Values estimated by a neural network:

Task: estimate the ML-r2SCAN with HSE06's shift result for melt-quenched amorphous TeO2–Nb2O5 (75.8 mol% TeO2, 24.2 mol% Nb2O5) (remark: a learned potential made the glass; this method failed a lab check).
Answer: estimated Eg (Tauc) 3.6 eV

Q: What does ML-r2SCAN with HSE06's shift give for melt-quenched amorphous Ge0.41Y0.36B0.23O1.33N0.25 (remark: a learned potential made the glass; this method failed a lab check)?
A: The estimated Eg (Tauc) is 4.4 eV.

Task: estimate the ML-r2SCAN with HSE06's shift result for melt-quenched amorphous Ge49Si15Te36 (at.%) (remark: a learned potential made the glass; this method failed a lab check).
Answer: estimated Eg (Tauc) 0.5 eV

Q: What does ML-r2SCAN with HSE06's shift give for melt-quenched amorphous HfO2–SrO–ZrO2 (41 mol% HfO2, 31 mol% SrO, 28 mol% ZrO2) (remark: a learned potential made the glass; this method failed a lab check)?
A: The estimated Eg (Tauc) is 5.4 eV.